Approximate values from a learned model for real and hypothetical materials:

| Formula | Theory | Unrelaxed W_sep [J/m²] |
|---|---|---|
| 1L MoSSe (S side down) on a WSi2(110) electrode | ML-r²SCAN+rVV10 | 1.08 |